README: all listed values are machine-learned estimates of what the stated method would give and should not be cited as calculations or measurements. Some random noise has been added.

Note that the ML-predicted r2SCAN+rVV10 impurity-modified work of separation for HfN(110) covered first with 10.4 atoms/nm² of P and then with W(110) (remark: this method has passed no lab check, and failed one on pairs that react) is 3.1 J/m^2.
ML-predicted r2SCAN+rVV10 predicts the work of separation after relaxation for Al(111) on MoSi₂(101) with 4.9 atoms/nm² of H where the two meet (remark: this method has passed no lab check, and failed one on pairs that react) to be 1.7 J/m^2.
The table lists the ML-predicted r2SCAN work of separation for SnO₂(110) covered first with Mg at an areal density of 3.5 nm^-2 and then with Au(111) (remark: not checked against measurements) as about 1.1 J/m^2.
When a film of Re(0001) on baddeleyite-type ZrO₂(1̄11) with 11.3 O atoms per square nanometre at the interface (remark: this method failed a lab check: a work of adhesion's change between two substrates) is treated with ML-predicted r2SCAN+rVV10, the relaxed work of adhesion is 0.8 J/m^2.
Here the relaxed interfacial work of separation for the Na(110)/TaN-ended ε-TaN-type TaN(0001) junction incorporating C at 0.25 monolayer coverage (remark: this method has passed no lab check, and failed one on pairs that react) is given by ML-predicted r2SCAN+rVV10 as 1.9 J/m^2.
ML-predicted r2SCAN separation energy per unit area (after relaxation, impurity kept on the side that minimizes the energy) for Al(111) on HfC(110) with Mg at a dose of 1.0e15 cm^-2 trapped beneath the film (remark: not checked against measurements): 1.55 J/m^2.
For Zn(0001) deposited over S at a coverage of 0.20 ML on YF₃(010) (remark: not checked against measurements), the ML-predicted r2SCAN work of separation is 0.2 J/m^2.
Question: For the Pd(111)/baddeleyite-type ZrO₂(111) junction incorporating Mn at 0.80 monolayer coverage (remark: this method failed a lab check: a work of adhesion's change between two substrates), what is the work of separation after relaxation in ML-predicted r2SCAN+rVV10? Answer: about 2.0 J/m^2.
